HfH2 contact on AlN (10-10)
functional: ML-r2SCAN with HSE06 band edges
remark: this method failed a lab check
electron Schottky barrier: 2.29 eV

amorphous Zr65Sn28Zn7 oxide
functional: ML-r2SCAN
remark: a learned potential made the glass
static relative permittivity: 19.9

AlSb–Al0.3125Ga0.6875Sb heterointerface, pseudomorphic on InP(001)
functional: ML-HSE06 with spin–orbit coupling
remark: this method failed a lab check
conduction band lineup (Al0.3125Ga0.6875Sb measured from AlSb): 0.09 eV

Cr3Au on amorphous ZrO2
functional: ML-r2SCAN
remark: a learned potential made the glass; this method failed a lab check
metal gate effective work function: 4.20 eV

MgNb2·2H2O (C2/m)
functional: ML-r2SCAN+rVV10
mh: 0.72 mₑ

amorphous Ga30Sb34S36
functional: an ML model of a learned potential
ρ: 4.62 g/cm³

ZnS0.25Se0.25Te0.5–In0.625Al0.375P heterointerface, pseudomorphic on GaAs(001)
functional: ML-HSE06 with spin–orbit coupling
remark: this method failed a lab check
conduction band lineup (In0.625Al0.375P measured from ZnS0.25Se0.25Te0.5): -0.09 eV

Li2LuIrO6 (Fm-3m)
functional: ML-r2SCAN
G-modulus: 61 GPa

Ba(110) on GaN(11−20) (wurtzite structure)
functional: ML-r2SCAN+rVV10 with HSE06 band edges
electron Schottky barrier: 0.92 eV

Sc6ZnSb2 (P-62m)
functional: ML-r2SCAN
incompressibility: 74 GPa

Th2Zn4Sn3 (Cmce)
functional: ML-r2SCAN
estimated band gap: 0.00 eV

amorphous Si31C29N26H14 (2.571 g/cc)
functional: ML-r2SCAN+rVV10
remark: a learned potential made the glass
modulus of elasticity: 201 GPa

TaIr on c-BN(001)
functional: ML-r2SCAN with HSE06 band edges
remark: this method failed a lab check
electron Schottky barrier: 3.33 eV

Cu3Ni3AgSe10 (C2/m), (20-1) surface
functional: an ML model of the study of adsorption in HSE06+D4 (starting from r2SCAN's structures)
H adsorption energy (HSE06+D4): -0.07 eV

amorphous Zn64Mo30P6 oxide
functional: ML-r2SCAN
remark: a learned potential made the glass
static relative permittivity: 12.7

Pt(001) on Li2O(111) (antifluorite structure)
functional: ML-r2SCAN+rVV10
remark: this method failed a lab check
interfacial cleavage energy: 1.13 J/m²

ZnIr2SnP (P2/m), (10-1) surface
functional: ML-r2SCAN
work function Φ: 4.59 eV

Na2O (Pnma), (101)-oriented surface
functional: ML-r2SCAN+D4
VBM depth below vacuum: 2.60 eV

BiOBr monolayer/1T-TaSe2
functional: ML-r2SCAN+rVV10
unrelaxed work of separation W_sep: 0.23 J/m²

BaTe (100) (Fm-3m) on LiAlGe (110) (F-43m), coincidence cell 2
functional: ML-r2SCAN+rVV10 with HSE06 band edges
valence band lineup (BaTe measured from LiAlGe): -1.53 eV

BiI3 (R-3), substitutional Al on the I site (Al_I)
functional: ML-r2SCAN+rVV10 with HSE06 band edges
remark: further charges may be stable
(0/1+) CTL above the VBM: 1.47 eV

VTi5 (Cmmm), (131)-oriented surface
functional: ML-r2SCAN
work function Φ: 4.38 eV

Al0.625Ga0.375Sb–In0.0625Al0.9375As0.5625Sb0.4375 heterointerface, pseudomorphic on In0.125Al0.875Sb(001)
functional: ML-HSE06 with spin–orbit coupling
remark: this method failed a lab check
conduction band lineup (In0.0625Al0.9375As0.5625Sb0.4375 measured from Al0.625Ga0.375Sb): -0.36 eV

SrBe2(PO4)2 (P21/c)
functional: ML-r2SCAN
CBM effective mass: 0.54 mₑ